Formula	Space group	Case	Functional	Result
CoGa3GeY	I4/mmm, No. 139	(107) face	ML-r2SCAN	workfunction 4.11 eV
B2Co3Ga5Hf2Ru	Cmc21, No. 36	-	ML-r2SCAN	bulk modulus B_0 175 GPa
InPtY2	P4/mmm, No. 123	-	ML-r2SCAN	plasma energy 4.63 eV
Sc6ThZr2	Cmcm, No. 63	-	ML-r2SCAN	ΔE_f 0.05 eV per atom